ML-DFT (r2SCAN) gives RbMgH3 (space group Pm-3m) a vibrational free energy at 298 K of 84 meV atom⁻¹.

ML-DFT (r2SCAN) predicts that orthorhombic Mg10NOP4 (space group Pbam) has an interband ε2 at 1.5 eV of 3.42.

ML-r2SCAN+rVV10 with HSE06 band edges gives B4C(010) on top of SrAl4O7(100) a CBM of the film relative to the substrate of 0.84 eV.

ML-r2SCAN shifted to the HSE06 gap gives Ga(BrO3)3 (space group Cc) an estimated E_onset − Eg of 0.075 eV.

ML-DFT (r2SCAN) gives BaSrGaSnPb2 (space group P-3m1) a longitudinal wave velocity of 2.90 km/s.

ML-DFT (r2SCAN) predicts that rhombohedral Ca2O6SrW (space group R-3) has an electron-polaron binding energy Eb of 258 meV.

ML-DFT (r2SCAN) predicts that orthorhombic Ag2GaTb6 (space group Immm) has an elastic tensor component C44 of 24.3 GPa.

ML-DFT (r2SCAN) gives KAgAl3 (space group C2/c) an inverse volume compressibility of 43 GPa.

ML-r2SCAN+rVV10 predicts that triclinic STe (space group P-1) (T = 300 K) has a lattice contribution to the thermal diffusivity of 0.86 mm²/s.

ML-DFT (r2SCAN) predicts that orthorhombic AlCa3Sb3 (space group Pnma) has a vibrational free energy at 100 K of 21.5 meV atom⁻¹.

ML-DFT (r2SCAN) gives rhombohedral B3NdO9Sr3 (space group R-3) a shear wave velocity of 2.78 km/s.

ML-DFT (r2SCAN) predicts that tetragonal Ga4GeZn4 (space group I4/mmm) has an interband ε2 at 5 eV of 1.42.

ML-DFT (r2SCAN) gives tetragonal BGa2Ta2Y (space group P4/mmm) an interband ε2 at 1.25 eV of 21.0.

ML-r2SCAN with HSE06 band edges predicts that N on O's site in BaMnO2 (space group Cmcm) (in the growth that favours it most) (remark: further charges may be stable) has an energy of formation for net charge 0 with the electron chemical potential at the VBM of 1.60 eV.

ML-DFT (r2SCAN) predicts that monoclinic Sb2ScZn (space group Cm) has a LSPR quality factor −ε′/ε″ (λ = 633 nm) of 0.12.

ML-r2SCAN+rVV10 gives orthorhombic Ba9CdSe12Zn2 (space group Cmm2) an elastic tensor component C13 of 28 GPa.

ML-DFT (r2SCAN) gives monoclinic Ac2AlMg6 (space group C2/m) an interband ε2 at 2 eV of 19.8.

ML-r2SCAN+rVV10 shifted to the HSE06 gap gives cubic CeCs2I6 (space group Fm-3m) an estimated E_onset − Eg of 0.168 eV.

ML-DFT (r2SCAN) gives trigonal Al2Co20Ga6In3Si (space group P3m1) an interband ε2 at 1 eV of 33.6.

ML-r2SCAN+U shifted to the HSE06 gap gives rhombohedral Ca3HfMnO6 (space group R-3c) a static electronic birefringence of 0.051.

ML-DFT (r2SCAN) gives monoclinic S32Ti31 (space group Cm) a reflectance at the dip minimum of 39.0 %.

ML-DFT (r2SCAN) predicts that trigonal LaO5ScSn (space group P3_121) has a strongest IR peak position of 372 cm^-1.

ML-DFT (r2SCAN) gives tetragonal Ca3MgPd12 (space group P4/nmm) a B/G of 3.29.

ML-r2SCAN+U gives NaWO3 (space group Pm-3m) a magnetic moment of 0.001 μB/atom.